Crystal  Functional  ΔG_seg at grain boundaries [eV]
Pd with Zn in solid solution (800 K)  ML-r2SCAN meta-GGA  -0.1
Mo with Al in solid solution (400 K)  ML-r2SCAN meta-GGA  -0.3
Ti with Ir in solid solution (700 K)  ML-r2SCAN meta-GGA  -0.5
Be in Pd at 500 K  ML-r2SCAN meta-GGA  -0.5